* a-Al₀.₈₇Ba₀.₁₃O₀.₇₉N₀.₄₃: ML-r2SCAN with HSE06's shift (remark: a learned potential made the glass; this method failed a lab check) predicted optical band gap (Tauc) 4.27 eV
* Na₂ZnO₂ (space group No. 92): ML-HSEsol predicted Eg 3.24 eV
* Hf₆In₂C (space group No. 164), (022̄1) surface plane: ML-r2SCAN WF 3.96 eV
* a-In₄₉P₃₅Ge₁₆: ML-r2SCAN with HSE06's shift (remark: a learned potential made the glass; this method failed a lab check) predicted optical band gap (Tauc) 0.83 eV
* Ta₄BSe₈ (space group No. 160): ML-HSE06 predicted Eg 0.00 eV
* MgMnAl₁₁ (space group No. 12): ML-r2SCAN plasma frequency 4.63 eV
* a-Al₀.₄₁Si₀.₃₃Ta₀.₂₆O₁.₁₉N₀.₄₉: ML-HSE06 (remark: a learned potential made the glass) predicted band gap including tail states 3.68 eV
* SrIr₂Rh₂ (space group No. 139), (103) surface plane: ML-r2SCAN specific surface energy 1.54 J/m2
* ScRh₃ (space group No. 194): ML-r2SCAN B0 206 GPa
* Pb (111) on a LiTaO₃ (112̄0) substrate: ML-r2SCAN+rVV10 (remark: this method failed a lab check) work of separation (WoS) 0.40 J/m2
* BiBO3 (space group P213): ML-r2SCAN effective mass of electrons 1.61 mₑ
* Zr3Co2CuIrS10 (space group Cm): ML-HSE06 predicted Eg 1.04 eV